ML-RPBE predicts that the (110) surface of Sr5ZnSb2 (I4/mcm) has an adsorption energy of O by RPBE of -2.3 eV. ML-r2SCAN+rVV10 with HSE06 band edges predicts that an In-for-Cd substitution in AgCuCdTiSe4 (I-4) (remark: further charges may be stable) has a transition level above valence band (+1/0) of 1.3 eV.